Properties predicted by machine learning for materials that may not exist (not calculations)

We ran ML-DFT-PBEsol on a neutral Co vacancy in orthorhombic TbReCo (space group Imma, orthorhombic) (under cobalt-rich conditions) and found that its formation energy E_f is 1.85 eV.
We ran ML-DFT-r2SCAN on tetragonal Pd5FeAl (space group P4/mmm, tetragonal) and found that its ωp is 4.46 eV.